Compound & Symmetry & Method & Formation energy [eV atom⁻¹] \\
\hline
Ni$_4$Ge & P4/mbm & ML-DFT-PBEsol & -0.20 \\